Ni<sub>3</sub>Zn [P4/mmm, no. 123] by ML-r²SCAN -> bulk modulus K 192 GPa
a-La<sub>0.84</sub>Ta<sub>0.16</sub>O<sub>1.66</sub> by ML-r²SCAN with HSE06's shift (remark: a learned potential made the glass; this method failed a lab check) -> estimated optical gap E<sub>opt</sub> from Tauc extrapolation 5.00 eV
Mg<sub>3</sub>(AsO<sub>4</sub>)<sub>2</sub> [I-4, no. 82] by ML-HSE06 -> high-frequency relative permittivity 2.69
MgSn<sub>2</sub>O<sub>5</sub> [Cmcm, no. 63], S<sub>Sn</sub> center by ML-HSE06 (remark: further charges may be stable) -> (+/0) charge transition level above the VBM 1.72 eV
InFe<sub>7</sub>Rh<sub>8</sub>O<sub>24</sub> [P1, no. 1] by ML-r²SCAN+U -> shear modulus μ 76 GPa
ZnMn<sub>4</sub>Sb<sub>8</sub> [R-3m, no. 166] by ML-r²SCAN+rVV10 -> plasma frequency ω<sub>p</sub> 3.41 eV
LiGd(SeO3)2 [P21/c] by ML-r²SCAN -> hole effective mass 3.7 m0
amorphous germanium lanthanum scandium oxynitride (La/(Ge+La+Sc) = 0.34, Sc/(Ge+La+Sc) = 0.07, N/(N+O) = 0.22) by ML-HSE06 (remark: a learned potential made the glass) -> estimated E<sub>g</sub> (with band tails) 4.00 eV
NaInI<sub>2</sub> [R3m, no. 160] by ML-HSE06 -> estimated band gap E<sub>g</sub> 2.63 eV
S<sub>5</sub>Si<sub>2</sub> [C2/m, no. 12] by ML-r²SCAN -> ΔE<sub>f</sub> -0.55 eV atom⁻¹
AlN(10-10) with a Lu<sub>3</sub>Si<sub>5</sub> overlayer by ML-r²SCAN -> γ<sub>int</sub> 1.34 J/m^2
a-Ge–O (30 at.% Ge and 70 at.% O) by ML-r²SCAN+D3 (remark: a learned potential made the glass) -> estimated band gap excluding tail states 3.89 eV
ordered GaSb<sub>0.5</sub>P<sub>0.5</sub> [P2<sub>1</sub>2<sub>1</sub>2<sub>1</sub>, no. 19], (100) facet by ML-r²SCAN+rVV10 -> E<sub>vac</sub> − E<sub>VBM</sub> 5.06 eV
monolayer SnO on Ti3C2Cl2 by ML-r²SCAN+rVV10 with HSE06 band edges (remark: this method failed a lab check) -> Schottky barrier Φ<sub>n</sub> 2.50 eV
Fe<sub>0.85</sub>Si<sub>0.05</sub>P<sub>0.1</sub> metallic glass by ML-r²SCAN (remark: a learned potential made the glass) -> formation energy relative to the pure elements -0.04 eV atom⁻¹
Sr<sub>4</sub>(CN<sub>2</sub>)N<sub>2</sub> [Pnma, no. 62], (001) facet, from the bulk band edges by ML-r²SCAN -> E<sub>vac</sub> − E<sub>VBM</sub> 1.88 eV